Estimated by a model fitted to DFT

| crystal | functional | remark | result |
|---|---|---|---|
| SrHg(100) [Pm-3m] deposited on Ga(001) [Cmce] | ML-estimated r2SCAN+rVV10 | - | separation work 1.89 J m⁻² |
| Tl(0001) on HfSi(111) (FeB structure) | ML-estimated r2SCAN+rVV10 | this method has passed no lab check, and failed one on pairs that react | ideal work of separation (W_sep) 1.36 J m⁻² |
| Pd(100) [Fm-3m] deposited on FeSi(100) [P2₁3] | ML-estimated r2SCAN+rVV10 | this method failed a lab check: work of separation | separation work 4.27 J m⁻² |
| Mo(110) [Im-3m] deposited on Ti₂InN(0001) [P6₃/mmc] | ML-estimated r2SCAN+rVV10 | - | separation work 5.2 J m⁻² |